Rough figures, taken from calculations and perturbed at random.

The table lists the approximate HSE06+SOC Ev(Al₀.₅Ga₀.₅As) - Ev(In₀.₁₂₅Al₀.₆₈₇₅Ga₀.₁₈₇₅As₀.₃₇₅P₀.₆₂₅) for the junction between AlGaAs (Al content 50%) and In₀.₁₂₅Al₀.₆₈₇₅Ga₀.₁₈₇₅As₀.₃₇₅P₀.₆₂₅ (substrate: Al₀.₅Ga₀.₅As(110)) as about 0.25 eV.
The approximate HSE06+SOC value of the Ev(Zn₀.₃₇₅Mg₀.₆₂₅S₀.₇₅Se₀.₂₅) - Ev(Ge) for the junction between Zn₀.₃₇₅Mg₀.₆₂₅S₀.₇₅Se₀.₂₅ and Ge (substrate: GaAs(110)) is about -2.69 eV.
With approximate HSE06+SOC, the Ev(In₀.₃₇₅Ga₀.₆₂₅As₀.₄₃₇₅P₀.₅₆₂₅) - Ev(In₀.₇₅Al₀.₂₅P) for In0.375Ga0.625As0.4375P0.5625/In0.75Al0.25P on GaAs(001) is about 0.11 eV.
Our approximate HSE06+SOC estimate of the Ev(Al₀.₃₁₂₅Ga₀.₆₈₇₅As) - Ev(In₀.₀₆₂₅Al₀.₉₃₇₅As) for the junction between AlGaAs (Al content 31.25%) and InAlAs (In content 6.25%) (substrate: Al₀.₂₅Ga₀.₇₅As(001)) is about 0.36 eV.
As for the junction between Ca₀.₅Pb₀.₅GeO₃ and CaHfO₃ (substrate: LaGaO₃(001)), the Ev(Ca₀.₅Pb₀.₅GeO₃) - Ev(CaHfO₃) with approximate dielectric-dependent hybrid+SOC comes out at 1.31 eV.
Note on the junction between AlGaSb (Al content 62.5%) and InAsP (P content 31.25%) (substrate: GaSb(001)): Ev(Al₀.₆₂₅Ga₀.₃₇₅Sb) - Ev(InAs₀.₆₈₇₅P₀.₃₁₂₅) with approximate HSE06+SOC is 0.31 eV.
Approximate HSE06+SOC Ev(In₀.₀₆₂₅Al₀.₉₃₇₅P) - Ev(GaAs₀.₁₂₅P₀.₈₇₅) for In0.0625Al0.9375P/GaAs0.125P0.875 on In0.0625Al0.9375P(001): -0.5 eV.
If you need the Ev(GaN) - Ev(In₀.₁₈₇₅Al₀.₈₁₂₅N) for the junction between GaN and InAlN (In content 18.75%) (substrate: GaN(0001)) (remark: this method failed a lab check: barrier for holes), approximate HSE06+SOC gives about 0.2 eV.
In the case of the junction between In₀.₀₆₂₅Al₀.₉₃₇₅As₀.₅P₀.₅ and In₀.₅₆₂₅Ga₀.₄₃₇₅As₀.₁₈₇₅P₀.₈₁₂₅ (substrate: Al₀.₇₅Ga₀.₂₅As(110)), the Ev(In₀.₀₆₂₅Al₀.₉₃₇₅As₀.₅P₀.₅) - Ev(In₀.₅₆₂₅Ga₀.₄₃₇₅As₀.₁₈₇₅P₀.₈₁₂₅) from approximate HSE06+SOC is -0.20 eV.
Next is the junction between AlGaSb (Al content 6.25%) and AlGaSb (Al content 18.75%) (substrate: InAs(001)), where approximate HSE06+SOC puts the Ev(Al₀.₀₆₂₅Ga₀.₉₃₇₅Sb) - Ev(Al₀.₁₈₇₅Ga₀.₈₁₂₅Sb) at 0.03 eV.
At the approximate HSE06+SOC level, the Ev(AlAs₀.₃₇₅Sb₀.₆₂₅) - Ev(GaAs₀.₁₈₇₅Sb₀.₈₁₂₅) for AlAs0.375Sb0.625/GaAs0.1875Sb0.8125 on InAs0.8125P0.1875(110) is about -0.54 eV.
With exchange and correlation described by approximate dielectric-dependent hybrid+SOC, the Ev(Ba₀.₅Sr₀.₅ZrO₃) - Ev(YLuO₃) for the junction between Ba₀.₅Sr₀.₅ZrO₃ and YLuO₃ (substrate: YLuO₃(001)) is -0.93 eV.
Density functional theory with approximate dielectric-dependent hybrid+SOC puts the Ev(AgTaO₃) - Ev(BiGaO₃) for the junction between AgTaO₃ and BiGaO₃ (substrate: SrTiO₃(001)) at -0.12 eV.
For the junction between GaSb and Al₀.₉₃₇₅Ga₀.₀₆₂₅As₀.₁₂₅Sb₀.₈₇₅ (substrate: GaSb(001)), the approximate HSE06+SOC Ev(GaSb) - Ev(Al₀.₉₃₇₅Ga₀.₀₆₂₅As₀.₁₂₅Sb₀.₈₇₅) is 0.4 eV.
Note that the approximate HSE06+SOC Ev(Hg₀.₃₇₅Zn₀.₆₂₅S) - Ev(Zn₀.₁₂₅Mg₀.₈₇₅S) for the junction between HgZnS (Hg content 37.5%) and ZnMgS (Zn content 12.5%) (substrate: GaAs(001)) is about 1.17 eV.
